Al3 Fe9 Mo8 O40 in Cmc21, at T = 300 K by ML-r²SCAN => phonon thermal conductivity κph in grains of size 100 nm 2.80 W/(m·K)
Ca1 O7 Pd1 V2 in Imma, at T = 300 K by ML-r²SCAN => phonon thermal conductivity κph in grains of size 100 nm 2.74 W/(m·K)
Al1 B3 O7 Sr1 in Cmme, at T = 300 K by ML-r²SCAN => phonon thermal conductivity κph in grains of size 100 nm 7.6 W/(m·K)
Ba10 O39 Sb3 Sn2 V7 in Pc, at T = 300 K by ML-r²SCAN => phonon thermal conductivity κph in grains of size 100 nm 0.87 W/(m·K)
YRhO3 in Pnma, at 300 K by ML-r²SCAN => phonon thermal conductivity κph in grains of size 100 nm 4.6 W/(m·K)
Ca1 O24 V6 Zr4 in R-3, at T = 300 K by ML-r²SCAN => phonon thermal conductivity κph in grains of size 100 nm 1.29 W/(m·K)
BaTi(PO4)2 in C2/c, at 300 K by ML-r²SCAN => phonon thermal conductivity κph in grains of size 100 nm 1.83 W/(m·K)
As1 Ba1 Li1 in Pnma, at T = 300 K by ML-r²SCAN => phonon thermal conductivity κph in grains of size 100 nm 1.43 W/(m·K)
ferrous pyrophosphate in P-1, at T = 300 K by ML-r²SCAN+U => phonon thermal conductivity κph in grains of size 100 nm 1.86 W/(m·K)
Ca3 Mg4 S10 Y2 in Cc, at T = 300 K by ML-r²SCAN+rVV10 => phonon thermal conductivity κph in grains of size 100 nm 1.53 W/(m·K)
ordered Ba0.2Ca0.8Se in C2/m, at T = 300 K by ML-r²SCAN+rVV10 => phonon thermal conductivity κph in grains of size 100 nm 3.01 W/(m·K)
CaZn4As6 in C2/c, at 300 K by ML-r²SCAN => phonon thermal conductivity κph in grains of size 100 nm 1.39 W/(m·K)
K5 Mg7 Sb10 Sn1 Sr7 in P212121, at T = 300 K by ML-r²SCAN+rVV10 => phonon thermal conductivity κph in grains of size 100 nm 0.78 W/(m·K)
Ca8 O23 Ta6 in P-3c1, at T = 300 K by ML-r²SCAN => phonon thermal conductivity κph in grains of size 100 nm 2.08 W/(m·K)
calcium tetrafluoroborate in C2/m, at T = 300 K by ML-r²SCAN => phonon thermal conductivity κph in grains of size 100 nm 1.27 W/(m·K)
Mg3WO6 in R3, at 300 K by ML-r²SCAN => phonon thermal conductivity κph in grains of size 100 nm 4.5 W/(m·K)
Al1 Fe1 Mn2 O6 in P1, at T = 300 K by ML-r²SCAN+U => phonon thermal conductivity κph in grains of size 100 nm 5.9 W/(m·K)
Lu1 Na1 Se2 in R-3m, at T = 300 K by ML-r²SCAN => phonon thermal conductivity κph in grains of size 100 nm 2.95 W/(m·K)
YAgMgSe3 in P21/m, at 300 K by ML-r²SCAN => phonon thermal conductivity κph in grains of size 100 nm 0.81 W/(m·K)
K1 Np1 O5 Ti1 in C2/c, at T = 300 K by ML-r²SCAN => phonon thermal conductivity κph in grains of size 100 nm 2.14 W/(m·K)
Cu1 O6 Sb1 Ta1 in P-31c, at T = 300 K by ML-r²SCAN => phonon thermal conductivity κph in grains of size 100 nm 3.07 W/(m·K)
As12 Ge7 Sr1 in R-3, at T = 300 K by ML-r²SCAN => phonon thermal conductivity κph in grains of size 100 nm 0.65 W/(m·K)
RbYMo2O8 in P2/c, at 300 K by ML-r²SCAN => phonon thermal conductivity κph in grains of size 100 nm 1.26 W/(m·K)
ordered MgTe0.5Se0.5 in I-42d, at T = 300 K by ML-r²SCAN+rVV10 => phonon thermal conductivity κph in grains of size 100 nm 4.6 W/(m·K)
strontium metaborate in P21, at T = 300 K by ML-r²SCAN => phonon thermal conductivity κph in grains of size 100 nm 3.96 W/(m·K)
F8 Ga2 Ge1 in P3m1, at T = 300 K by ML-r²SCAN => phonon thermal conductivity κph in grains of size 100 nm 1.42 W/(m·K)
F6 Na5 Ni1 Sb1 in P-31c, at T = 300 K by ML-r²SCAN => phonon thermal conductivity κph in grains of size 100 nm 1.41 W/(m·K)
S5 Sc1 Te2 Y1 in Cm, at T = 300 K by ML-r²SCAN => phonon thermal conductivity κph in grains of size 100 nm 1.45 W/(m·K)
bismuth monoiodide in C2/m, at T = 300 K by ML-r²SCAN+rVV10 => phonon thermal conductivity κph in grains of size 100 nm 0.66 W/(m·K)
Cl1 Ge1 H1 in P4/nmm, at T = 300 K by ML-r²SCAN => phonon thermal conductivity κph in grains of size 100 nm 1.32 W/(m·K)
LaWN3 in P21/m, at 300 K by ML-r²SCAN => phonon thermal conductivity κph in grains of size 100 nm 4.01 W/(m·K)
La1 Lu2 N9 W3 in R3c, at T = 300 K by ML-r²SCAN => phonon thermal conductivity κph in grains of size 100 nm 2.76 W/(m·K)